Estimated by a model fitted to DFT

o-HfO$_2$ in #29, complex formed by antisite Hf on the O sublattice and Hf-site W by surrogate HSE06 (remark: shallow levels aren't counted) -> transition level above valence band (-1/-2) 4.48 eV
InP, complex formed by In-site Hf and In-site Mo by ML-estimated HSE06 (remark: shallow levels aren't counted) -> transition level above valence band (+3/+2) 0.15 eV
HfZrO$_4$ in #7, complex formed by Zr-site Re and Zr-site Y, modeled as an ordered alloy by estimated HSE06 (remark: shallow levels aren't counted) -> transition level above valence band (-4/-5) 5.54 eV
Si, complex formed by the Li interstitial and the N interstitial by estimated HSE06 (remark: shallow levels aren't counted) -> transition level above valence band (+1/0) 0.17 eV
beta-Si$_3$N$_4$ in #176, complex formed by Si-site Ge and Si-site P by ML-HSE06 (remark: shallow levels aren't counted) -> transition level above valence band (+1/-1) 3.9 eV
GaN, complex formed by N-site As and Ga-site Y by surrogate HSE06 (remark: shallow levels aren't counted) -> transition level above valence band (+1/0) 0.62 eV
α-Al2O3 in R-3c, Al on O's site next to Ca on Al's site by surrogate HSE06 (remark: shallow levels aren't counted) -> transition level above valence band (0/-1) 5.17 eV
rhombohedral LaAlO$_3$, complex formed by Al-site Hf and Al-site Nb by ML-HSE06 (remark: shallow levels aren't counted) -> transition level above valence band (+3/+2) 3.59 eV
bixbyite In$_2$O$_3$ in #206, complex formed by In-site C and In-site Hf by ML-predicted HSE06 (remark: shallow levels aren't counted) -> transition level above valence band (+3/+2) 0.13 eV
3C-SiC in #216, complex formed by C-site Cl and C-site O by surrogate HSE06 (remark: shallow levels aren't counted) -> transition level above valence band (+5/+3) 0.39 eV
zircon-type ZrSiO$_4$, complex formed by Si-site Ti and the Fe interstitial by ML-estimated HSE06 (remark: shallow levels aren't counted) -> transition level above valence band (0/-1) 5.01 eV
zinc-blende GaSb in F-43m, Cl on Sb's site next to Cl on Sb's site by ML-HSE06 (remark: shallow levels aren't counted) -> transition level above valence band (+2/+1) 0.48 eV
h-BN in P63/mmc, B on N's site next to interstitial vanadium (V, which isn't a vacancy) by ML-HSE06 (remark: shallow levels aren't counted) -> transition level above valence band (+2/+1) 0.66 eV
alpha-CaF$_2$, complex formed by F-site Te and Ca-site Ti by ML-predicted HSE06 (remark: shallow levels aren't counted) -> transition level above valence band (+3/+2) 2.66 eV
A-type La$_2$O$_3$, complex formed by La-site Ga and the Li interstitial by surrogate HSE06 (remark: shallow levels aren't counted) -> transition level above valence band (+2/+1) 0.42 eV
Si2N2O in Cmc21, In on Si's site next to Zr on Si's site by ML-HSE06 (remark: shallow levels aren't counted) -> transition level above valence band (-1/-2) 6.19 eV
monoclinic Ga$_2$O$_3$, complex formed by the Fe interstitial and the Li interstitial by ML-estimated HSE06 (remark: shallow levels aren't counted) -> transition level above valence band (+2/+1) 3.29 eV
2H-WSe$_2$, complex formed by W-site Sb and W-site Zr by ML-HSE06 (remark: shallow levels aren't counted) -> transition level above valence band (0/-1) 0.14 eV
MgO, complex formed by O-site C and Mg-site Zn by ML-predicted HSE06 (remark: shallow levels aren't counted) -> transition level above valence band (+6/+4) 0.72 eV
alpha-quartz SiO2 in P3221, Al on Si's site next to interstitial Li by estimated HSE06 (remark: shallow levels aren't counted) -> transition level above valence band (0/-2) 7.54 eV
diamond (C), complex formed by the F interstitial and the Ni interstitial by surrogate HSE06 (remark: shallow levels aren't counted) -> transition level above valence band (0/-1) 3.34 eV
zinc-blende ZnSe in F-43m, P on Se's site next to interstitial N by surrogate HSE06 (remark: shallow levels aren't counted) -> transition level above valence band (+1/0) 0.56 eV
Ge, complex formed by substitutional Sb and the C interstitial by ML-estimated HSE06 (remark: shallow levels aren't counted) -> transition level above valence band (0/-1) 0.67 eV
wurtzite AlN in P63mc, Sn on Al's site next to interstitial Ni by ML-HSE06 (remark: shallow levels aren't counted) -> transition level above valence band (+2/+1) 1.75 eV
tetragonal SrTiO$_3$, complex formed by Ti-site Zn and the Ni interstitial by ML-predicted HSE06 (remark: shallow levels aren't counted) -> transition level above valence band (+2/0) 0.71 eV
GaAs, complex formed by Ga-site Al and the F interstitial by ML-estimated HSE06 (remark: shallow levels aren't counted) -> transition level above valence band (+1/-1) 0.22 eV
monoclinic ZrO$_2$, complex formed by Zr-site Cd and O-site N by estimated HSE06 (remark: shallow levels aren't counted) -> transition level above valence band (+1/0) 2.26 eV
CuAu-I ordered InGaAs2 in P-4m2, Nb on In's site next to Zn on Ga's site, an ordered alloy by ML-estimated HSE06 (remark: shallow levels aren't counted) -> transition level above valence band (+1/-1) 0.56 eV
rutile SnO$_2$ in #136, complex formed by O-site P and the H interstitial by ML-estimated HSE06 (remark: shallow levels aren't counted) -> transition level above valence band (+6/+4) 0.79 eV
wurtzite ZnO in P63mc, Ag on Zn's site next to Cu on Zn's site by ML-estimated HSE06 (remark: shallow levels aren't counted) -> transition level above valence band (0/-1) 1.21 eV
bixbyite Y$_2$O$_3$, complex formed by O-site As and the N interstitial by ML-HSE06 (remark: shallow levels aren't counted) -> transition level above valence band (+7/+6) 0.22 eV
tetragonal GeO$_2$, complex formed by O-site Br and a Ge vacancy by ML-HSE06 (remark: shallow levels aren't counted) -> transition level above valence band (+1/0) 1.33 eV